Estimated by a model fitted to DFT

| formula | space group | case | theory | migration barrier [eV] |
|---|---|---|---|---|
| SiC | F-43m | Cr migration by the vacancy mechanism, 3C, on C's site, paired with a vacancy of C, charge 0 | ML-estimated HSE | 5.5 |
| ZrO$_2$ | P4$_2$/nmc | Fe$_\text{i}$ diffusion, tetragonal, neutral | surrogate r²SCAN | 1.43 |
| HfO$_2$ | P2$_1$/c | Fe$_\text{i}$ diffusion, monoclinic, +2 charge state | estimated r²SCAN | 3.41 |
| BN | P6$_3$/mmc | Nb$_\text{i}$ diffusion, hexagonal, neutral | surrogate HSE | 0.46 |
| GaSb | F$\bar{4}$3m | vacancy-assisted diffusion of substitutional sodium on gallium sites, zinc-blende, +1 charge state | ML-HSE | 1.69 |